ML estimates for known or invented materials (not calculations)

According to ML-HSE06+SOC, a Si0.75Ge0.25/Si0.65625Ge0.34375 heterostructure on a (001) InP substrate (remark: this method failed a lab check) has an electron barrier from the first layer into the second of 0.07 eV.